Compound; Symmetry; Method; Average interband ε₂ between 800 and 2500 nm
Ag2BaP2; P-3m1; ML-r2SCAN; 11.9
AuCo2Ga3Mg3; C2/m; ML-r2SCAN; 39.7
Mn5Ga4Ge; P4/mmm; ML-r2SCAN; 33.9
PdSbS; P213; ML-r2SCAN; 28.5